Machine-learning estimates for known or invented materials (not first-principles results).

With ML-r2SCAN+rVV10, we obtain for IrF2Cl [P4_2/nbc, #133] a predicted band gap with SOC of 1.33 eV.
Calculations on Ti2PrO4N [P4/mmm, #123] with ML-r2SCAN shifted to the HSE06 gap yield a static refractive index n(0) of 2.43.
Calculations on Ti2SiIr2CuAl2 [P-4m2] with ML-r2SCAN yield a second-order elastic constant C44 of 115.3 GPa.
Calculations on YAlGeIr3 [Fmm2, #42] with ML-r2SCAN yield a predicted band gap with SOC of 0.00 eV.
Calculations on Al4CuRh3Ca2 [P-6m2, #187] with ML-r2SCAN yield an imaginary part of the dielectric constant due to interband transitions at 3 eV of 8.3.
With ML-r2SCAN, we obtain for BiAuEr [F-43m, #216] a phonon free energy at 50 K of 12.9 meV atom⁻¹.
With ML-r2SCAN+rVV10, we obtain for amorphous silicon zirconium boron oxynitride (Si0.65Zr0.22B0.13O0.528N0.938) (remark: a learned potential made the glass) an avg. CN of cations of 4.24.
With ML-r2SCAN+rVV10 and r2SCAN, we obtain for GaInLi2Te4 [I-4, #82] a polaron-renormalized hole effective mass of 0.49 m_e.
With ML-r2SCAN, we obtain for Zn3IrBa [P4/nmm, #129] a hyperbolic bandwidth of 0.000 eV.
Calculations on MgCdSeTe [R3m] with ML-HSE06 yield a RI of 2.38.
With ML-r2SCAN, we obtain for Y3In3Cu11SnAu6 [C2/m] a density of states at the Fermi level of 0.367 per eV per atom.
With ML-r2SCAN, we obtain for AuPdSi6 [P4/mmm, #123] a smallest intraband plasma frequency of 4.06 eV.